Estimated by a model fitted to DFT

crystal, system, functional, result
monoclinic zirconium(IV) oxide, In-Cd pair (In_Zr–Cd_Zr), ML-predicted HSE, binding energy (positive if they attract) (Fermi level at mid-gap) -0.26 eV
bulk 2H-moly disulfide, "Ta interstitial migration, q = +1", ML-estimated HSE, migration barrier 1.41 eV